Within ML-r2SCAN meta-GGA, RuNiTi2Sb2 (#122) is found to have a static dielectric constant of 30.2. Ge0.39Si0.1Sb0.05Se0.46 glass was studied in an ML model of a learned potential, where its density equals 4.39 g/cm³. PdSeO3 (#11) was studied in ML-r2SCAN+rVV10, where its mean electron effective mass equals 2.00 electron masses. Within ML-r2SCAN with HSE06's shift, amorphous Ge oxynitride with 77% N (remark: a learned potential made the glass; this method failed a lab check) is found to have a predicted Tauc gap of 3.11 eV. In–B–Se glass (10 at.% In, 20 at.% B and 70 at.% Se) was studied in ML-r2SCAN+rVV10 (remark: a learned potential made the glass), where its density equals 4.20 g/cm³. La0.41Ta0.33Ti0.26O1.96 glass was studied in ML-r2SCAN+rVV10 (remark: a learned potential made the glass), where its density equals 6.43 g/cm³. Within ML-r2SCAN+rVV10, Pd2Hf (#180) is found to have a predicted band gap of 0.00 eV. the BaxSr1−xHfO3 (x = 0.5)/BaxPb1−xTiO3 (x = 0.5) heterojunction on a (001) BaTiO3 substrate was studied in an ML model of a dielectric-dependent hybrid + SOC (remark: this method failed a lab check), where its hole barrier from the first layer into the second equals -1.30 eV.